# Properties predicted by machine learning for possibly hypothetical materials

Q: What does ML-HSE06 + spin-orbit coupling give for Zn0.3125Cd0.6875Te/Hg0.3125Mg0.6875Se0.1875Te0.8125 on MgSe0.1875Te0.8125(110)?
A: The predicted band gap of the second layer is 1.58 eV.